Estimated by a model fitted to DFT

Re(0001)/InTaO4(−111) stack / estimated r²SCAN+rVV10 (remark: this method failed a lab check: a work of adhesion's change between two substrates) / separation work: 1.54 J/m^2
hexagonal Re(10-10) deposited on fcc Pd(110) / estimated r²SCAN+rVV10 / ideal work of separation (W_sep): 4.36 J/m^2